Estimates, from a fitted model

Table. ML-estimated E_g [electron volts].
VMoHO5 is 1.72
Er₂RbSbS₇ is 2.16
WNiCdBa₂O₇ is 2.99
CuGa₀.₈In₀.₂Se₂ is 1.50
Bi₀.₉₈Sc₀.₀₂F₃ is 4.28
CdLiAs is 0.60
Cs₀.₃K₂.₇Sb is 1.04
GaNaTeSe is 2.01